Rough figures, taken from calculations and perturbed at random.

Question: For diffusion of W-site Ta via W vacancies in bcc W (Im-3m), what is the E_f^vac in approximate r2SCAN? Answer: 3.71 eV.
The approximate r2SCAN value of the E_f^vac for diffusion of Ir-site Si via Ir vacancies in fcc Ir (Fm-3m) is about 1.9 eV.
Turning to diffusion of Ni-site Mn via Ni vacancies in fcc Ni (Fm-3m), the approximate r2SCAN E_f^vac amounts to about 1.59 eV.
Question: For diffusion of Ta-site Cr via Ta vacancies in bcc Ta (Im-3m), what is the E_f^vac in approximate r2SCAN? Answer: about 3.41 eV.
The short answer is that the approximate r2SCAN E_f^vac for Ni migration by the vacancy mechanism in Ru (P63/mmc, hcp, on Ru's site, paired with a vacancy of Ru) is about 2.76 eV.
Result for diffusion of W-site Co via W vacancies in bcc W (Im-3m), approximate r2SCAN level, E_f^vac: about 3.80 eV.
The E_f^vac that approximate r2SCAN assigns to diffusion of Rh-site Pt via Rh vacancies in fcc Rh (Fm-3m) is 1.39 eV.
Turning to diffusion of Ta-site W via Ta vacancies in bcc Ta (Im-3m), the approximate r2SCAN E_f^vac amounts to about 2.73 eV.
Density functional theory with approximate r2SCAN puts the E_f^vac for diffusion of Mo-site Re via Mo vacancies in bcc Mo (Im-3m) at about 2.83 eV.
Density functional theory with approximate r2SCAN puts the E_f^vac for diffusion of Rh-site Mn via Rh vacancies in fcc Rh (Fm-3m) at 2.1 eV.
